Estimates for ideal, clean interfaces

| formula | functional | remark | interfacial work of separation [J/m^2] |
|---|---|---|---|
| Sc2C(0001) with a W2B(101) overlayer | surrogate r²SCAN+rVV10 | - | 3.75 |
| P63/mmc Tl(10-11) on Im-3m Nb(110) | surrogate r²SCAN+rVV10 | - | 2.03 |
| Ti3AlC2(0001) with a Ti3AlC(100) overlayer | surrogate r²SCAN+rVV10 | - | 3.91 |
| P-3m1 TiTe2(0001) on Pm-3n Mo3Si(110) | surrogate r²SCAN+rVV10 | - | 1.98 |
| GeAsSe(001) with a ferroelectric orthorhombic HfO2(100) overlayer | surrogate r²SCAN+rVV10 | - | 0.49 |
| MgSb2O6(001) with a trigonal SiO2(01-11) overlayer | surrogate r²SCAN+rVV10 | - | 2.17 |
| BaAg2(112) with a TaB2(10-11) overlayer | surrogate r²SCAN+rVV10 | - | 1.72 |
| La4Ti3O12(0001) with a monoclinic MoO2(010) overlayer | surrogate r²SCAN+rVV10 | this method failed a lab check: work of separation | 1.11 |
| Sr(001) on Al2O3(100) (β-gallia structure) | surrogate r²SCAN+rVV10 | this method failed a lab check: a work of adhesion's change between two substrates | 0.42 |
| trigonal La2O3(0001) with a LaRh(001) overlayer | surrogate r²SCAN+rVV10 | this method failed a lab check: work of separation | 1.1 |
| GaP(110) with an YB2(10-11) overlayer | surrogate r²SCAN+rVV10 | this method failed a lab check: work of separation | 1.99 |
| AlB2-type YSi2(10-10) with a Co2MnGe(100) overlayer | surrogate r²SCAN+rVV10 | - | 4.78 |
| MoC(10-10) with an YP(100) overlayer | surrogate r²SCAN+rVV10 | - | 2.02 |
| P63/mmc MnAs(10-10) on I41/amd YSi2(001) | surrogate r²SCAN+rVV10 | - | 1.56 |
| NiSi2(110) with a Nb3Te(110) overlayer | surrogate r²SCAN+rVV10 | - | 4.18 |
| I4/mcm W2B(001) on P63/mcm Hf5Ge3(10-10) | surrogate r²SCAN+rVV10 | - | 4.94 |